Machine-learning estimates, not calculations

- HfC(100)/CrN(100) stack: ML-r²SCAN+rVV10 (remark: this method failed a lab check: work of separation) work of separation 1.49 J m-2
- body-centered cubic W(110)/Hf5Ge3(10-10) stack: ML-r²SCAN+rVV10 work of separation 5.23 J m-2
- YH2(110)/InSb(110) stack: ML-r²SCAN+rVV10 (remark: this method failed a lab check: work of separation) work of separation 1.15 J m-2
- NdB6(111)/BaNbO3(100) stack: ML-r²SCAN+rVV10 work of separation 1.52 J m-2
- ZrNi3(10-10)/NbGa3(001) stack: ML-r²SCAN+rVV10 work of separation 3.9 J m-2
- AlSb(110)/PbTi3O7(100) stack: ML-r²SCAN+rVV10 work of separation 0.72 J m-2
- HoTe(100)/Ag3PS4(100) stack: ML-r²SCAN+rVV10 (remark: this method failed a lab check: work of separation) work of separation 1.02 J m-2
- Pt3Sn(111) on Ta2Si(112): ML-r²SCAN+rVV10 (remark: this method has passed no lab check, and failed one on pairs that react) work of separation 3.87 J m-2
- TiAl(101)/MoSi2(101) stack: ML-r²SCAN+rVV10 work of separation 3.4 J m-2
- KTaO3(110)/Ca3WO6(010) stack: ML-r²SCAN+rVV10 work of separation 2.28 J m-2
- Fd-3m SrPd2(111) on P-31m Li2ZrF6(10-11): ML-r²SCAN+rVV10 (remark: this method failed a lab check: work of separation) work of separation 0.5 J m-2
- YCu5(11-21)/PtO2(100) stack: ML-r²SCAN+rVV10 (remark: this method failed a lab check: work of separation) work of separation 4.23 J m-2
- AgI(100)/LiF(100) stack: ML-r²SCAN+rVV10 work of separation 0.21 J m-2
- R3m NiS(11-20) on P4/nmm LaOCl(001): ML-r²SCAN+rVV10 (remark: this method failed a lab check: work of separation) work of separation 0.29 J m-2
- NbAs(101)/TaSe3(001) stack: ML-r²SCAN+rVV10 work of separation 1.34 J m-2
- MgBr2(0001)/BiOI(001) stack: ML-r²SCAN+rVV10 work of separation 0.16 J m-2